Calculated results with some random noise added

Task: estimate the approximate DFT-HSE06 result for an yttrium dopant on a hafnium site paired with a sulfur dopant on an oxygen site in monoclinic hafnium oxide (remark: the host may rearrange around S_O–Y_Hf(+5); S_O–Y_Hf(+5) may not be converged; a level of S_O–Y_Hf may be missing).
Answer: (+5/+3) defect level above the top of the valence band 1.44 eV